# ML estimates for known or invented materials (not simulated directly)

Calculations on amorphous Ta49Ti33Si14La4 oxide with ML-r2SCAN with HSE06's shift (remark: a learned potential made the glass; this method failed a lab check) yield a predicted Tauc optical gap of 4.39 eV. Calculations on amorphous Hf83Ge9Ga8 oxide with ML-r2SCAN with HSE06's shift (remark: a learned potential made the glass; this method failed a lab check) yield a predicted Tauc optical gap of 5.32 eV. With ML-r2SCAN with HSE06's shift, we obtain for non-crystalline Ta20.6Ge4.2Ti2.7Zr2.4O70.1 (remark: a learned potential made the glass; this method failed a lab check) a predicted Tauc optical gap of 4.61 eV. With ML-r2SCAN with HSE06's shift, we obtain for non-crystalline Si12.8Ta9.5Ca6.1Hf5.4O66.2 (remark: a learned potential made the glass; this method failed a lab check) a predicted Tauc optical gap of 5.25 eV. Calculations on amorphous Ge20Se33S26Te21 with ML-r2SCAN with HSE06's shift (remark: a learned potential made the glass; this method failed a lab check) yield a predicted Tauc optical gap of 1.34 eV. Calculations on non-crystalline Al–Ba–Si–Sr–O–N (25.2 at.% Al, 11.7 at.% Ba, 7.5 at.% Si, 2.3 at.% Sr, 26.7 at.% O and 26.7 at.% N) with ML-r2SCAN with HSE06's shift (remark: a learned potential made the glass; this method failed a lab check) yield a predicted Tauc optical gap of 3.71 eV. With ML-r2SCAN with HSE06's shift, we obtain for non-crystalline Ta21.6Y9.7O68.7 (remark: a learned potential made the glass; this method failed a lab check) a predicted Tauc optical gap of 4.83 eV. Calculations on non-crystalline Hf22.3Y8.7Si3.8O65.2 with ML-r2SCAN with HSE06's shift (remark: a learned potential made the glass; this method failed a lab check) yield a predicted Tauc optical gap of 5.61 eV.